Machine-learning estimates, not calculations

R3̄m Bi₃Se₄(0001)/P6̄m2 NbN(101̄0) interface by ML-predicted r2SCAN+rVV10 => work per unit area to separate the interface into two free surfaces 0.35 J m-2
P4/mmm TaRu(101) on P-4m2 InGaAs2(112) [zincblende (110)] by ML-predicted r2SCAN+rVV10 (remark: this method failed a lab check: work of separation) => work per unit area to separate the interface into two free surfaces 2.26 J m-2
Im3̄m Li(111)/P6₃/mmc SrCuAs(0001) interface by ML-predicted r2SCAN+rVV10 (remark: this method failed a lab check: work of separation) => work per unit area to separate the interface into two free surfaces 1.27 J m-2
Fd3̄m Fe₃O₄(100)/Pbcn FeAl₃Si₂(001) interface by ML-predicted r2SCAN+rVV10 => work per unit area to separate the interface into two free surfaces 2.43 J m-2
Fm-3m LaBi(100) on P42/mnm ZnF2(100) by ML-predicted r2SCAN+rVV10 (remark: this method failed a lab check: work of separation) => work per unit area to separate the interface into two free surfaces 1.09 J m-2
SiC(101̄0) (4H structure) covered by Al(111) by ML-predicted r2SCAN+rVV10 (remark: this method failed its lab check) => reversible work per unit area to separate the interface into two free surfaces 2.6 J m-2
R-3m NaTmS2(10-14) on R-3m Bi4Te3(10-11) by ML-predicted r2SCAN+rVV10 => work per unit area to separate the interface into two free surfaces 0.46 J m-2
F4̄3m BeSe(111)A/P6₃mc InN(0001)B interface by ML-predicted r2SCAN+rVV10 => work per unit area to separate the interface into two free surfaces 3.7 J m-2
Ni(111) on Na2O(110) (antifluorite structure) by ML-predicted r2SCAN+rVV10 (remark: this method failed a lab check: a work of adhesion's change between two substrates) => reversible work per unit area to separate the interface into two free surfaces 1.3 J m-2
R3̄c Ni₃C(011̄2)/Im3̄m Ta(110) interface by ML-predicted r2SCAN+rVV10 => work per unit area to separate the interface into two free surfaces 4.91 J m-2
C2/m MgV₂O₆(101̄)/P6̄2m CaAgAs(101̄0) interface by ML-predicted r2SCAN+rVV10 => work per unit area to separate the interface into two free surfaces 1.14 J m-2
Fd-3m LuIr2(111) on C2/m Ta2Te3(20-1) by ML-predicted r2SCAN+rVV10 => work per unit area to separate the interface into two free surfaces 1.56 J m-2
P-3m1 SiTe2(0001) on Fm-3m Pt(111) by ML-predicted r2SCAN+rVV10 => work per unit area to separate the interface into two free surfaces 2.02 J m-2
Fm-3m Ni(110) on I41/amd TbAsO4(100) by ML-predicted r2SCAN+rVV10 (remark: this method failed a lab check: work of separation) => work per unit area to separate the interface into two free surfaces 1.28 J m-2
ZrO₂(110) (polar orthorhombic hafnia structure) covered by Ce(001) by ML-predicted r2SCAN+rVV10 (remark: this method failed a lab check: a work of adhesion's change between two substrates) => reversible work per unit area to separate the interface into two free surfaces 1.88 J m-2
Pa-3 PdAs2(100) on Fm-3m NaCl(100) by ML-predicted r2SCAN+rVV10 (remark: this method failed a lab check: work of separation) => work per unit area to separate the interface into two free surfaces 0.28 J m-2
F4̄3m AlSb(100)/Fm3̄m RbH(110) interface by ML-predicted r2SCAN+rVV10 => work per unit area to separate the interface into two free surfaces 1.12 J m-2
P6₃/m Nb₃Se₄(112̄0)/P4/nmm LiOH(001) interface by ML-predicted r2SCAN+rVV10 (remark: this method failed a lab check: work of separation) => work per unit area to separate the interface into two free surfaces 0.19 J m-2
Cmcm NbB(001)/P4̄m2 InGaSb₂(100) [zincblende (110)] interface by ML-predicted r2SCAN+rVV10 (remark: this method failed a lab check: work of separation) => work per unit area to separate the interface into two free surfaces 1.88 J m-2
Pbca PdS₂(001)/F4̄3m ZnS(110) interface by ML-predicted r2SCAN+rVV10 => work per unit area to separate the interface into two free surfaces 0.31 J m-2
Ibam Na₃AgO₂(011)/I4̄2d ZnGeAs₂(101) interface by ML-predicted r2SCAN+rVV10 => work per unit area to separate the interface into two free surfaces 0.77 J m-2
Pm3̄m BaNbO₃(111)/R3̄ Ba₂BiSbO₆(101̄1) interface by ML-predicted r2SCAN+rVV10 (remark: this method failed a lab check: work of separation) => work per unit area to separate the interface into two free surfaces 2.17 J m-2
P6₃/mmc Mo₂GaC(101̄2)/Pnma Ca₂Si(100) interface by ML-predicted r2SCAN+rVV10 (remark: this method failed a lab check: work of separation) => work per unit area to separate the interface into two free surfaces 1.94 J m-2
P6₃/mmc Re(0001)/Pm3̄n Nb₃Ge(111) interface by ML-predicted r2SCAN+rVV10 => work per unit area to separate the interface into two free surfaces 4.16 J m-2
Fm3̄m Ir₂P(111)/I4₁md TaP(001) interface by ML-predicted r2SCAN+rVV10 => work per unit area to separate the interface into two free surfaces 5.06 J m-2
Pm-3m TiTc(110) on Fm-3m PbSe(100) by ML-predicted r2SCAN+rVV10 (remark: this method failed a lab check: work of separation) => work per unit area to separate the interface into two free surfaces 2.37 J m-2
Pnma IrGe(001)/P2₁2₁2₁ BaGeO₃(001) interface by ML-predicted r2SCAN+rVV10 (remark: this method failed a lab check: work of separation) => work per unit area to separate the interface into two free surfaces 1.05 J m-2
Pmmn RuB2(100) on Pm-3m TlBr(110) by ML-predicted r2SCAN+rVV10 (remark: this method failed a lab check: work of separation) => work per unit area to separate the interface into two free surfaces 0.95 J m-2
P6̄m2 MoC(112̄0)/P6̄m2 MoP(101̄0) interface by ML-predicted r2SCAN+rVV10 => work per unit area to separate the interface into two free surfaces 3.11 J m-2
I4/mcm Cr5B3(101) on Pna21 CdP2(110) by ML-predicted r2SCAN+rVV10 (remark: this method failed a lab check: work of separation) => work per unit area to separate the interface into two free surfaces 3.14 J m-2
R32 Ni₃Se₂(101̄1)/Pm3̄m Ca₃PN(100) interface by ML-predicted r2SCAN+rVV10 (remark: this method failed a lab check: work of separation) => work per unit area to separate the interface into two free surfaces 1.24 J m-2
Fd3̄m YRh₂(100)/Pnma IrSi(011) interface by ML-predicted r2SCAN+rVV10 => work per unit area to separate the interface into two free surfaces 3.89 J m-2